Estimates, from a fitted model

Columns: ML-estimated E_g [eV]; ML-estimated thermal conductivity [W m⁻¹ K⁻¹]; ML-estimated maximum zone-centre phonon frequency [wavenumbers]; ML-estimated atomic volume [Å^3]; ML-estimated bulk modulus [gigapascals]
Sc0.82V0.18N0.86O0.13: 1.42 6.5 704 11.38 189
Sr9Zn3Si6Sn2O28: 4.99 1.78 985 13.48 107
RbTiAsW2O10: 2.98 1.51 1027 14.59 62
AlNa3Sb2: 1.13 1.45 320 28.7 24.2
Cr3Sm4As3O18: 3.02 3.76 853 12.28 153
Co2Bi0.98La0.02BP2O10: 3.77 2.34 1263 11.04 103
ZnTe0.25Se0.75: 2.31 6.3 220 23.9 62
AgCeS2: 1.70 1.06 251 22.6 66
Cd0.95Ca0.05S: 2.53 5.7 304 25.1 59
RbPb2Cl2.79Br2.21: 3.95 0.388 198 29.9 18.1
Zn0.6Mn0.4S: 3.22 3.95 332 20.4 63
GaAs0.94P0.06: 1.46 16.9 329 22.5 75
W2YbLiS8: 1.55 1.98 498 21.7 48.0
Sn0.986Lu0.014O2: 3.88 73 785 11.87 211
Al13Ag3S21: 3.37 2.01 517 21.0 48.9
Zr0.97Hf0.03O12: 2.91 1.74 1470 15.24 17.0